ML estimates for real and hypothetical materials

trigonal Sn4Nb8CN3 (#164); ML-r2SCAN; elastic constant C33: 260 GPa
monoclinic Pd4RuHf2As4 (#6); ML-r2SCAN; elastic constant C33: 230 GPa
rhombohedral Rh7HgIn3Mg5 (#160); ML-r2SCAN; elastic constant C33: 217 GPa
AuSb3Te4 (I4/mmm); ML-r2SCAN+rVV10; elastic constant C33: 149 GPa
ScZn3Ge4W4 (Pnma); ML-r2SCAN; elastic constant C33: 299 GPa
Sr7Ag2Ba2 (Imm2); ML-r2SCAN; elastic constant C33: 22 GPa
Y3C2RuSn3 (Pmma); ML-r2SCAN; elastic constant C33: 164 GPa
hexagonal GaPdMg (#190); ML-r2SCAN; elastic constant C33: 132 GPa
tetragonal SnNi2Sr5 (#140); ML-r2SCAN; elastic constant C33: 41 GPa
orthorhombic Nb2AgSe4 (#64); ML-r2SCAN; elastic constant C33: 131 GPa
Nb3OF7 (P21); ML-r2SCAN+rVV10; elastic constant C33: 100 GPa
tetragonal Zn2OSe (#92); ML-r2SCAN; elastic constant C33: 131 GPa
orthorhombic Co2YGeC (#63); ML-r2SCAN; elastic constant C33: 283 GPa
monoclinic ThNa3F7 (#8); ML-r2SCAN; elastic constant C33: 77 GPa
orthorhombic MoMg2BaO6 (#25); ML-r2SCAN; elastic constant C33: 158 GPa
triclinic In3O5 (#2); ML-r2SCAN; elastic constant C33: 215 GPa